ML estimates for possibly hypothetical materials (not calculations).

## tetragonal Pb3SnTe4 (221) (space group P4/mmm)
ML-r2SCAN+rVV10 results
ionization potential (IP): 4.50 eV

## orthorhombic K2CdH4 (space group Pnma)
ML-DFT-r2SCAN results
conduction-band effective mass: 0.74 m_e

## amorphous Ta0.6Tb0.4O2.1 on GaN
ML-r2SCAN with hybrid band edges results
remark: a learned potential made the glass; this method failed a lab check; 4f levels left out
conduction band offset (CBO, Ta0.6Tb0.4O2.1 relative to GaN): 1.58 eV

## orthorhombic HfTiBi (100) (space group Pnma)
ML-DFT-r2SCAN results
work function: 3.74 eV